compound & space group & theory & splitting between the lowest CB and the next like-spin CB [eV] \\
\hline
V(CN2)Cl & R3 & ML-r2SCAN+rVV10 & 0.08 \\
trigonal CsLiRuF6 & P312 & ML-r2SCAN meta-GGA & 0.00 \\
rhombohedral BiCuO2 & R-3m & ML-r2SCAN+U & 1.36 \\
triclinic RuMn2(PO4)2Br2 & P1 & ML-r2SCAN+U & 0.24 \\